Formula  Method  Remark  Estimated Tauc-plot optical bandgap [eV]
a-Ge19Sn3Te78  ML-r²SCAN with HSE06's shift  a learned potential made the glass; this method failed a lab check  0.5
amorphous Fe47Ta28Y13Mg12 oxide  ML-r²SCAN with HSE06's shift  a learned potential made the glass; this method failed a lab check  4.3
amorphous 54.5ZrO2-21.2La2O3-24.2GeO2 (mol%)  ML-r²SCAN with HSE06's shift  a learned potential made the glass; this method failed a lab check  5.3
amorphous 59GeO2-31.7WO3-9.3La2O3 (mol%)  ML-r²SCAN with HSE06's shift  a learned potential made the glass; this method failed a lab check  4.5
amorphous Zr51Ta37Y12 oxide  ML-r²SCAN with HSE06's shift  a learned potential made the glass; this method failed a lab check  4.9
amorphous Si41Al34Y19B6 oxynitride with 49% N  ML-r²SCAN with HSE06's shift  a learned potential made the glass; this method failed a lab check  4.6
a-Ge22Te34S14Se30  ML-r²SCAN with HSE06's shift  a learned potential made the glass; this method failed a lab check  1.1
amorphous 78TiO2-22SnO2 (mol%)  ML-r²SCAN with HSE06's shift  a learned potential made the glass; this method failed a lab check  3.9
amorphous Ba67W33 oxynitride with 10% N  ML-r²SCAN with HSE06's shift  a learned potential made the glass; this method failed a lab check  4.2
amorphous 56.1SiO2-23B2O3-20.9Al2O3 (mol%)  ML-r²SCAN with HSE06's shift  a learned potential made the glass; this method failed a lab check  7.0
amorphous 58.6La2O3-13.8Y2O3-27.6TiO2 (mol%)  ML-r²SCAN with HSE06's shift  a learned potential made the glass; this method failed a lab check  4.7
a-Ga48Se52  ML-r²SCAN with HSE06's shift  a learned potential made the glass; this method failed a lab check  1.6
a-Ba37In7S31Te25  ML-r²SCAN with HSE06's shift  a learned potential made the glass; this method failed a lab check  2.1
amorphous Hf48Al29P23 oxide  ML-r²SCAN with HSE06's shift  a learned potential made the glass; this method failed a lab check  6.0
amorphous Sc50P45Si5 oxide  ML-r²SCAN with HSE06's shift  a learned potential made the glass; this method failed a lab check  6.1
amorphous 50GeO2-34HfO2-16TeO2 (mol%)  ML-r²SCAN with HSE06's shift  a learned potential made the glass; this method failed a lab check  4.5